Output of a DFT surrogate (not first-principles results).

At the ML-r²SCAN+U and HSE06 level, FeInTi2Ba2O9 (space group Fm-3m) shows an electronic permittivity of 5.14.

At the ML-DFT-HSE06 level, C20H24N4O6 (space group P-1) shows an electronic permittivity of 2.82.

At the ML-r²SCAN and r²SCAN+rVV10 level, (H3O)K(H5O2)F5·2H2O (space group Pc) shows an electronic permittivity of 1.95.

According to ML-r²SCAN+U and HSE06, Rh2Ni5O8 (space group P-1) has an electronic permittivity of 5.86.

According to ML-r²SCAN+U and HSE06, MoFe2O6 (space group C2) has an electronic permittivity of 3.97.

At the ML-DFT-HSE06 level, Cu2Al2TeSe3 (space group C2) shows an electronic permittivity of 6.68.

At the ML-DFT-HSE06 level, SbB15Se16 (space group Cm) shows an electronic permittivity of 7.47.

At the ML-DFT-HSE06 level, Bi3O4F (space group C2/c) shows an electronic permittivity of 4.47.

According to ML-DFT-r2SCAN, RbMnAs (space group P4/nmm) has an electronic permittivity by r2SCAN of 7.01.

At the ML-DFT-r2SCAN level, Cs2YO4Br (space group P4/mmm) shows an electronic permittivity of 3.06.

According to ML-r²SCAN and r²SCAN+rVV10, AgBr (space group I41/amd) has an electronic permittivity of 4.94.

According to ML-DFT-HSE06, Ba2PdMo2O8 (space group C2/m) has an electronic permittivity of 3.60.